Estimates for ideal, clean interfaces

## P6/mmm TaB2(10-12) on P63/mmc Zr(10-10)
ML-predicted r2SCAN+rVV10 results
work of separation: 4.5 J/m^2

## Im-3m Ta (110) on top of Fd-3m SrPd2 (111)
ML-predicted r2SCAN+rVV10 results
work of separation: 2.6 J/m^2